Estimates, from a fitted model

For each compound: ML-estimated band gap [electron volts]; ML-estimated tensile modulus [GPa]; ML-estimated bulk modulus [gigapascals]; ML-estimated Debye temperature [K]
Ga2Na2Se6Si is 2.90, 32.6, 25.9, 200
Cs4Se4Ti is 2.50, 16.4, 14.5, 120
AgBiPb0.6Mg0.4Se3 is 0.54, 50.0, 48.9, 170
Mo0.82W0.18O0.25Se1.75 is 1.47, 86, 53, 250
Ag2Ba2Se5Ti is 1.01, 54, 42.8, 200
Sc2SO6 is 6.04, 138, 119, 540
Ba2O6SrW is 3.65, 108, 112, 300
Bi0.9Au0.1Cl is 1.23, 26.2, 29.5, 130